Estimates, from a fitted model

# ML-estimated E_g [electron volts]; ML-estimated average atomic volume [Å³]; ML-estimated bulk modulus B [GPa]
NaDyTe2: 2.12 31 31.4
Cs1.7Rb0.3NaYI6: 3.76 45 11.7
K2.94Rb0.06N: 1.15 40 11.8
V11(CdO6)5: 2.18 11.9 104
Ge0.56TePb0.44: 0.47 30 32.5
CeTm5BrO11: 2.83 13.9 141
BaMg3SiN4: 3.44 13.2 112
HgAg2SnS4: 1.38 24 49.3